| Compound | Space group | System | Functional | Surface energy per unit area [J/m²] |
|---|---|---|---|---|
| Zr3GeB4 | P-6m2, hexagonal | (0001) surface | ML-PBEsol | 2.36 |
| Cu2PdLa2 | I-4m2, tetragonal | (110) surface | ML-r2SCAN | 0.93 |